Machine-learning estimates for possibly hypothetical materials:

We ran ML-r²SCAN and r²SCAN+rVV10 on Li2 S3 Zr1 (Cc, #9) and found that its static k value is 26.
When the ScRh₃/CdTe (110) metal-semiconductor junction is calculated with ML-r²SCAN with HSE06 band edges (remark: this method failed a lab check), the electron Schottky barrier is 0.0 eV.
We ran ML-DFT-r2SCAN on Ag4 Au5 Ru2 Y3 (I4/mmm, #139) and found that its modulus of elasticity in shear is 41 GPa.
When monolayer PdS₂ in contact with Bi (011̄2) is calculated with ML-r²SCAN+rVV10 with HSE06 band edges (remark: this method failed a lab check), the electron Schottky barrier is 0.5 eV.